Calculated results with some random noise added

MgO (space group Fm-3m), Ti on Mg's site by approximate HSE06 -> (+1/0) level measured from the valence band maximum 4.88 eV
4H-SiC (space group P63mc), empty Si lattice site next to substitutional Ga on the Si site by approximate HSE06 (remark: Ga_Si–v_Si(-1) can rearrange into a lower defect; Ga_Si–v_Si can rearrange into a lower defect; v_Si can rearrange into a lower defect) -> charge-conserving binding energy for Ga_Si(-1) + v_Si(0) → Ga_Si–v_Si(-1) -0.18 eV
wurtzite GaN (space group P63mc), boron atom occupying a gallium site next to manganese in place of one gallium atom by approximate HSE06 -> binding energy of the 0 complex -0.11 eV
α-Al2O3, Be_Al-V_Al pair, q = -4 by approximate r2SCAN (remark: The guest and the vacancy have formal charges of one sign, so they may repel, and be kept together only by the definition) -> migration enthalpy (within the (0 0 1) plane) 2.2 eV
2H-AlN, Ga_Al substitution paired with Hf on the Al site by approximate HSE06 -> binding energy associated with Ga_Al(0) + Hf_Al(+1) → Ga_Al–Hf_Al(+1) 0.32 eV
monoclinic HfO2, nearest-neighbor pair of niobium in place of one hafnium atom and substitutional calcium on the hafnium sublattice by approximate HSE06 -> binding energy for E_F pinned at mid-gap 0.8 eV
2H-WS2 (space group P63/mmc), complex of oxygen at a sulfur site and a rhenium atom occupying a tungsten site by approximate HSE06 (remark: the donor level of Re_W is probably too deep) -> binding energy (positive if they attract) (between neutral defects) -0.84 eV
SiGe, ordered as zinc blende (the real alloy is random), first-neighbour pair formed by an extra F atom between lattice sites and a single P atom replacing Si by approximate HSE06 (remark: P_Si–F_i(+2) can rearrange into a lower defect; P_Si(+1) can rearrange into a lower defect; F_i(+1) can rearrange into a lower defect; F_i can rearrange into a lower defect) -> association energy for P_Si(+1) + F_i(+1) → P_Si–F_i(+2) 0.02 eV
zinc-blende GaSb (space group F-43m), Si on Sb's site next to a vacancy of Ga by approximate HSE06 (remark: Si_Sb–v_Ga can rearrange into a lower defect) -> binding energy of the neutral pair 0.21 eV
zinc-blende GaP (space group F-43m), N on the P sublattice with substitutional N on the P site as its nearest neighbour by approximate HSE06 -> complex binding energy with E_F at the conduction band's bottom -0.05 eV
bulk 2H-MoS2, N(S) diffusing via V(S), q = -1, unpaired electrons: 2 by approximate HSE06 -> rate-limiting migration barrier (within the (0 0 1) plane) 2.25 eV
ZrN, vacancy-mediated In_Zr (V_Zr partner), rock-salt by approximate r2SCAN -> activation energy for migration (in all three dimensions) 4.25 eV
rhombohedral LaAlO3 (space group R-3c), substitutional Mg on the Al sublattice paired with a V_La vacancy by approximate HSE06 (remark: the host may rearrange around Mg_Al–v_La(+1); a lower state of Mg_Al–v_La(+1) may be missing; the host may rearrange around Mg_Al–v_La(0)) -> transition level for +1/0 relative to the VBM 0.55 eV
bulk 2H-WSe2, complex of the P_Se substitutional defect and the P_Se substitutional defect at nearest-neighbour separation by approximate HSE06 (remark: P_Se–P_Se(-1) has its parts in two layers) -> association energy for P_Se(-1) + P_Se(0) → P_Se–P_Se(-1) -0.32 eV
WC-type TaN, F_N bound to a nearest-neighbour N vacancy by approximate r2SCAN -> migration barrier (within the (0 0 1) plane) 3.75 eV
diamond cubic Si (space group Fd-3m), 1NN complex of an empty Si lattice site with the V_Si defect by approximate HSE06 (remark: at or just beyond a band edge in HSE06) -> transition level above valence band (+2/+1) 0.1 eV
fluorite CaF2, complex of substitutional La on the Ca sublattice and a vacancy on the F site by approximate HSE06 -> transition level above valence band (-1/-2) 9.36 eV
h-BN (space group P63/mmc), N on B's site next to Si on B's site by approximate HSE06 (remark: the host may rearrange around N_B–Si_B(0)) -> complex binding energy for total charge 0 1.12 eV
α-quartz SiO2, complex of the Cu interstitial and Sn on the Si sublattice at nearest-neighbour separation by approximate HSE06 -> +2/+1 ionization level above the VBM 1.79 eV
β-Ga2O3, Zn on the Ga sublattice in the first coordination shell of one Ti atom in place of a host Ga atom by approximate HSE06 -> binding energy (positive if they attract) (Fermi level at the host's own trapped hole's level) -0.29 eV
zircon-type HfSiO4, vacancy on the O site by approximate HSE06 (remark: some electrons of v_O(-3) may be the host's own) -> ε(-2/-3) referenced to the valence band edge 6.91 eV
A-type La2O3, Sr on La's site next to a vacancy of La by approximate HSE06 (remark: the host may rearrange around Sr_La–v_La(0); the host may rearrange around Sr_La–v_La(-2)) -> thermodynamic 0/-2 level above the valence band 1.79 eV
m-ZrO2, substitutional Ta on the Zr sublattice next to a V_O vacancy by approximate HSE06 -> binding energy for Ta_Zr(0) + v_O(0) → Ta_Zr–v_O(0) 0.77 eV
zinc-blende BAs, one As atom in place of a host B atom immediately neighbouring As occupying one B site by approximate HSE06 -> association energy for As_B(0) + As_B(+1) → As_B–As_B(+1) 0.25 eV